Estimates, from a fitted model

Columns: ML-estimated thermionic work function [eV]; ML-estimated Debye temperature [K]; ML-estimated thermal expansion coefficient [10⁻⁶/K]; ML-estimated bulk modulus [GPa]; ML-estimated formation enthalpy [eV/atom]
La3Cd3HfAs3S5: 4.36 240 11 62 -1.48
Ge0.7Sn0.3: 4.62 290 6.5 65 0.03
Ca0.98Fe3.76Sb12.08Ru0.24: 4.55 290 14 90 -0.19
C14H12CdN8O2: 5.27 270 26 13 -0.02
EuC8O6F4: 5.18 230 20 15 -1.26
Cs2SI6: 4.84 100 42 12 -0.74
W0.85Ta0.15C1.007: 4.86 630 4.7 390 -0.23
ZrMo: 3.94 290 6.6 150 -0.12
Nb2GeTe4: 4.48 210 13 52 -0.55
Te9O17: 5.35 230 16 47 -1.11
La2NiP2: 3.17 310 12 90 -1.44
Ba3TiSe5: 4.02 210 16 36 -1.97
BaNaSeF: 3.80 260 24 39 -2.66
CoPdS2 (R-3m, No. 166): 5.12 360 8 120 -0.49
SiO4: 5.75 350 26 16 -1.62
Zr3Cu4: 3.88 310 11 120 -0.15
K4O16Si7: 3.66 590 12 90 -2.98
VAsO4: 5.87 440 13 59 -1.93
ScB6 (Pm-3m, No. 221): 5.20 810 5.7 170 -0.40
ErFe3C3: 3.87 450 10 180 -0.22
Zn1.52Sn0.48N2: 4.75 470 6.2 150 -0.12
Mn(TlS2)2: 4.72 160 18 26 -0.46
La0.9Sr0.1B6: 2.64 750 5.9 170 -0.53
Ce2BiTe2SeCl3: 4.36 190 17 45 -1.72